Surrogate-model predictions for materials that may not exist (not first-principles results):

[ML-r²SCAN + SOC] monoclinic BeP2H10C4N7 [P21/c]: CB spin-splitting coefficient α = 0.0000 eV Å
[ML-r²SCAN] monoclinic Ag3Y3TeSe2S3 [P2]: stiffness coefficient c44 = 27.2 GPa
[ML-r²SCAN] tetragonal Sn4Bi3Sr2Ge [P-4m2]: unscreened Drude plasma frequency ħω_p = 4.68 eV
[ML-r²SCAN+rVV10] hexagonal La(0001) on top of TiTc(110): Φ(La) − Φ(TiTc) = -1.24 eV
[ML-r²SCAN] AgCu3Pt4 [Pmma]: minimum plasma frequency = 4.29 eV
[ML-HSE] monoclinic SnHgRb2S4 [C2]: predicted lowest direct bandgap including spin-orbit interaction = 3.10 eV
[ML-r²SCAN+rVV10 and r²SCAN] Cs2LiSb [Cmcm]: maximum polar-mode LO frequency ωLO = 377 cm-1
[ML-r²SCAN] cubic Be3Zn4Si3O12Te [P-43n]: effective g33 along the optimum direction = 9 mV m/N
[ML-r²SCAN shifted to the HSE06 gap] rhombohedral LaLi3S3 [R-3]: index of refraction along c at a wavelength of 589 nm = 2.21
[ML-r²SCAN] orthorhombic Mo3V13 [Amm2]: interband ε2 at 5 eV = 11.8
[ML-r²SCAN] orthorhombic Sc3SeS2 [Immm]: V/N = 18.6 A^3/atom
[ML-r²SCAN] tetragonal AlAuCoNb [P4mm]: volume-specific absorption cross-section σ_abs/V of a small sphere in H₂O (700–1350 nm) = 5.38 μm²/μm³